Rough figures, taken from calculations and perturbed at random

formula; system; method; remark; ε(1+/0) − E_v [eV]
rhombohedral perovskite lanthanum aluminum oxide; Ca replacing La neighboring an Al vacancy; approximate HSE06; "the host may rearrange around Ca_La–v_Al(+1); a lower state of Ca_La–v_Al(+1) may be missing; the host may rearrange around Ca_La–v_Al(0)"; 1.07